These calculated values have been blurred a little, so none is exact.

The approximate hybrid DFT (HSE06) data give the ΔE_seg (bulk Si → interface) for the GaP/Si(001) interface containing Na interstitials (1.69×10¹⁴ cm⁻²) as about 0.0 eV.
Method: approximate DFT (r2SCAN); property: metastable donor level (+/0) above Ev; structure: C incorporated on the Si sublattice complexed with P incorporated on the Si sublattice in alpha-quartz SiO2; value: 4.68 eV.
The value we adopt for the approximate hybrid DFT (HSE06) metastable donor level (+/0) below Ec of Si incorporated on the Al sublattice complexed with Zr incorporated on the Al sublattice in α-Al2O3 (R-3c, no. 167) is about 2.65 eV.
System: Zr incorporated on the Hf sublattice complexed with a vacancy on the Hf sublattice in baddeleyite-type HfO2; functional: approximate DFT (r2SCAN); metastable triple acceptor level (2-/3-) above Ev: 0.63 eV.
Property: 3D migration barrier; system: Fe migration by the vacancy mechanism in GaAs (F-43m, zinc-blende, on Ga's site, paired with a vacancy of Ga, charge -3, unpaired electrons: 5); approximate hybrid DFT (HSE06) value: about 2.6 eV.
Question: For Mg on Hf's site next to Ti on Hf's site in HfZrO4 (Pc, an ordered alloy) (remark: the host may rearrange around Mg_Hf(0)), what is the association energy (neutral defects, > 0 is attractive) in approximate hybrid DFT (HSE06)? Answer: about 0.12 eV.
For diffusion of interstitial C in garnet Y3Al5O12 (4+ charge state), the 3D migration barrier expected from approximate DFT (r2SCAN) is about 1.80 eV.
Based on approximate hybrid DFT (HSE06), the E_seg (relative to bulk In0.5Ga0.5P) for O in place of As or P at the interface of In0.5Ga0.5P on GaAs(001) (1.56×10¹⁴ per cm²) is estimated at about 0.0 eV.
For the HfO2/In3Ru interface (remark: a learned potential made the glass), we find the approximate DFT (r2SCAN) work of separation W_sep without relaxation to be about 0.55 J m-2.
Turning to a B substitutional complexed with an interstitial Cr atom in diamond cubic Si (Fd-3m, no. 227), the approximate hybrid DFT (HSE06) association energy (Fermi level at the valence band maximum, > 0 is attractive) amounts to 0.81 eV.
Evaluating the electron SBH shift for P for Si in the film (site 7, with 7 Ti and 2 Si as neighbours) at a contact of amorphous Ti0.50Si0.50 on Si, sample 17 with approximate HSE06 + SOC gives about 0.09 eV.
System: Li incorporated on the Ga sublattice complexed with S incorporated on the O sublattice in beta-Ga2O3; functional: approximate hybrid DFT (HSE06); association energy (Li_Ga′′ + S_O•• → (Li_Ga–S_O)×, > 0 is attractive): 1.95 eV.
System: the Ru grain boundary on (10-14) with interstitial hole 1 occupied by S; functional: approximate DFT (r2SCAN); segregation energy per defect: -3.1 eV.
Estimated band offset shift (In0.5Ga0.5P − GaAs) for substitutional N on the As or P site at the In0.5Ga0.5P/GaAs(001) heterointerface (1.56×10¹⁴ cm⁻²) (approximate DFT (r2SCAN)): about 0.02 eV.
For the metastable acceptor level (0/-) above Ev of Hf on Si's site next to interstitial O in beta-Si3N4 (P63/m), approximate hybrid DFT (HSE06) yields about 2.76 eV.
Entry for substitutional Ge on the Al or Ga site at the Al0.5Ga0.5As/GaAs(001) heterointerface (0.78×10¹⁴ cm⁻²): approximate DFT (r2SCAN) E_seg (relative to bulk GaAs) = about 0.01 eV.
Here the barrier to migration in the [0 0 1] direction for the W–vacancy pair moving on the Ti sublattice in rutile TiO2 (2- charge state) is given by approximate hybrid DFT (HSE06) as about 2.1 eV.
